Surrogate-model predictions

Calculations on Fm-3m InTe(111) on Pm-3m ScPd3(111) with ML-r2SCAN+rVV10 yield a work of separation of 2 J/m².

Calculations on FePt (101)/BaCO$_3$ (001) with ML-r2SCAN+rVV10 (remark: this method failed a lab check: work of separation) yield a work of separation of 0.4 J/m².

With ML-r2SCAN+rVV10, we obtain for Nb$_3$Se$_4$ (10$\bar{1}$0)/hexagonal La (0001) a work of separation of 1.8 J/m².

With ML-r2SCAN+rVV10, we obtain for ZrMo$_2$ (110)/GaF$_3$ (01$\bar{1}$2) (remark: this method failed a lab check: work of separation) a work of separation of 2.1 J/m².

Calculations on BaO (100)/LuNiSb (100) with ML-r2SCAN+rVV10 yield a work of separation of 1.2 J/m².

With ML-r2SCAN+rVV10, we obtain for Ta$_3$B$_2$ (111)/Li (100) a work of separation of 2.4 J/m².

With ML-r2SCAN+rVV10, we obtain for Ag (110)/ScAl$_3$ (110) a work of separation of 2.8 J/m².

Calculations on Rh (100)/PaAs (100) with ML-r2SCAN+rVV10 yield a work of separation of 4.8 J/m².

Calculations on TaB$_2$ (0001)/YPt$_2$ (100) with ML-r2SCAN+rVV10 yield a work of separation of 4.3 J/m².

With ML-r2SCAN+rVV10, we obtain for ZnF$_2$ (100) with a Ta (110) overlayer (remark: this method has passed no lab check, and failed one on pairs that react) a work of separation of 2.3 J/m².

With ML-r2SCAN+rVV10, we obtain for TiSi$_2$ (010) [Cmcm]/NaAlF$_4$ (010) (remark: this method failed a lab check: work of separation) a work of separation of 0.7 J/m².

Calculations on YAg (110)/HfSe$_3$ (10$\bar{1}$) with ML-r2SCAN+rVV10 (remark: this method failed a lab check: work of separation) yield a work of separation of 2.8 J/m².

Calculations on AlPO$_4$ (10$\bar{1}$2) with a Pd (001) overlayer with ML-r2SCAN+rVV10 (remark: this method failed a lab check: a work of adhesion's change between two substrates) yield a work of separation of 0.8 J/m².

With ML-r2SCAN+rVV10, we obtain for Al (111)/CaIn$_2$P$_2$ (0001) (remark: this method failed a lab check: work of separation) a work of separation of 1.6 J/m².

With ML-r2SCAN+rVV10, we obtain for NbGa$_3$ (112)/RhSi (100) a work of separation of 2.6 J/m².

With ML-r2SCAN+rVV10, we obtain for Fm-3m Pd(110) on R-3m AgScO2(0001) (remark: this method failed a lab check: work of separation) a work of separation of 2.4 J/m².

With ML-r2SCAN+rVV10, we obtain for NiB (110)/BaMoO$_3$ (100) a work of separation of 2.4 J/m².

Calculations on Mo (100)/CaCd$_2$P$_2$ (10$\bar{1}$1) with ML-r2SCAN+rVV10 (remark: this method failed a lab check: work of separation) yield a work of separation of 2.7 J/m².

Calculations on Nb$_3$S$_4$ (10$\bar{1}$0)/PtAl (110) with ML-r2SCAN+rVV10 yield a work of separation of 1.9 J/m².

With ML-r2SCAN+rVV10, we obtain for Cmcm YGe3(010) on P63/mmc WSe2(0001) (remark: this method failed a lab check: work of separation) a work of separation of 1.2 J/m².

Calculations on Pm-3m LaMg(110) on Cmce CoGe2(110) with ML-r2SCAN+rVV10 yield a work of separation of 2.7 J/m².

Calculations on Nb$_2$B$_3$ (010)/IrGe (101) with ML-r2SCAN+rVV10 yield a work of separation of 4.3 J/m².

With ML-r2SCAN+rVV10, we obtain for RbDyS$_2$ (0001)/K$_2$PdCl$_4$ (100) a work of separation of 0.7 J/m².

Calculations on Fd-3m NdPt2(111) on P63/mmc WS2(0001) with ML-r2SCAN+rVV10 (remark: this method failed a lab check: work of separation) yield a work of separation of 1.3 J/m².